The (0001) surface of BiNi4Rh (R3m) was studied in ML-RPBE, where its ΔE_ads(OH) at the RPBE level equals 0.63 eV.

Within ML-DFT-r2SCAN, triclinic Al5S15SbY4 (P-1) is found to have a modulus of rigidity (G) of 25.0 GPa.

Within ML-r2SCAN+rVV10 with HSE06 band edges, the face-centered cubic aluminum (100)/tetragonal thallium indium diselenide (110) interface (remark: this method failed a lab check) is found to have an n-type barrier height of 0.30 eV.

The (11-2) facet of monoclinic Ni2STaTe2 (P21/m) was studied in ML-r2SCAN+rVV10, where its surface energy equals 0.29 J m⁻².

Within ML-HSE06 + SOC, the junction between Al0.25Ga0.75P and gallium phosphide on Si(001) (remark: this method failed a lab check) is found to have a barrier height for holes going from Al0.25Ga0.75P to GaP of -0.14 eV.

melt-quenched amorphous Ti-doped SiO2 (13 cation % Ti) was studied in ML-r2SCAN+rVV10 (remark: a learned potential made the glass), where its Young modulus equals 63 GPa.

TiPt3 on Si(001) was studied in ML-r2SCAN with HSE06 band edges (remark: this method failed a lab check), where its n-type barrier height equals 0.61 eV.

Within ML-DFT-PBEsol, tetragonal NbSn2Ti5 (I4/mmm) is found to have a room-temperature resistivity of 77 μΩ·cm.

Within ML-r2SCAN+U, monoclinic CaCrO8P2 (C2/m) is found to have a conduction-band effective mass of 2.53 m_0.

monoclinic Ca5HgO6 (C2/m) was studied in ML-PBE0, where its low-frequency dielectric constant equals 19.1.

P63/mmc Ti(0001) on P4/nmm HfSiS(001) was studied in ML-r2SCAN+rVV10 (remark: this method failed a lab check), where its W_sep equals 2.73 J m⁻².

Within ML-DFT-r2SCAN, the (021) facet of orthorhombic IrMo14Pd2Re7 (Cmmm) is found to have a vacuum work function of 4.35 eV.

amorphous Mg40Ni31Ta29 oxide was studied in ML-r2SCAN+rVV10 (remark: a learned potential made the glass), where its formation energy per atom equals -2.73 eV atom⁻¹.

A N atom occupying an O lattice site (NO) in triclinic CdGa8Mg3O16 (P1) was studied in ML-r2SCAN with HSE06 band edges (remark: further charges may be stable), where its transition level ε(+/0) measured from the VBM equals 0.98 eV.

The (0001) facet of rhombohedral Co6Fe12Ga (R-3) was studied in an ML model of the study of adsorption in HSE06 (starting from r2SCAN's structures), where its adsorption energy E_ads of H at the HSE06 level equals -0.70 eV.

Within ML-DFT-r2SCAN, the (101) surface of Sc2SnSe (I41/amd) is found to have a vacuum work function of 3.72 eV.

A H interstitial (H_i) in cubic boron nitride (BN) (F-43m) was studied in ML-DFT-HSE06 (remark: further charges may be stable), where its transition level ε(0/-) measured from the VBM equals 4.18 eV.

monoclinic Cu2Ga2S3Te (C2) was studied in ML-DFT-r2SCAN, where its electronic dielectric constant equals 8.6.

Within ML-r2SCAN with hybrid band edges, the interface between a-Sn0.8P0.2O1.9 and 4H-SiC (remark: a learned potential made the glass; this method failed a lab check) is found to have a conduction-edge offset (Sn0.8P0.2O1.9 minus 4H-SiC) of -1.39 eV.

Within ML-r2SCAN+rVV10, Pnma SrSnO3(010) on I4/mmm BaO2(001) (remark: this method failed a lab check) is found to have a W_sep of 1.21 J m⁻².

The (112) facet of alluaudite-type CdIn2NaO12P3 was studied in ML-DFT-r2SCAN, where its surface energy equals 0.83 J m⁻².

Within ML-DFT-r2SCAN, hexagonal vanadyl phosphate (VPO5) (P63cm) is found to have a directionally averaged lattice thermal conductivity κl at 300 K for a monoisotopic composition (Peierls–Boltzmann equation, r2SCAN) of 5.2 W/(m K).

In0.1875Ga0.8125P/In0.75Ga0.25P on Ge(110) was studied in ML-HSE06 + SOC (remark: this method failed a lab check), where its barrier height for electrons going from In0.1875Ga0.8125P to In0.75Ga0.25P equals -0.22 eV.

amorphous Sn30In28Al26As16 oxide was studied in ML-r2SCAN+rVV10 (remark: a learned potential made the glass), where its formation energy per atom equals -2.10 eV atom⁻¹.